Surrogate-model predictions

When interstitial Cu diffusion in CdTe (F-43m) (zinc-blende, charge +2) is calculated with estimated r2SCAN, the migration barrier is 0.35 eV.

We ran ML-predicted HSE06 on Ca on the Zn site paired with a vacancy on the Zn site in zinc-blende ZnTe and found that its binding energy (positive if they attract) (Fermi level at the conduction band's bottom) is 0.2 eV.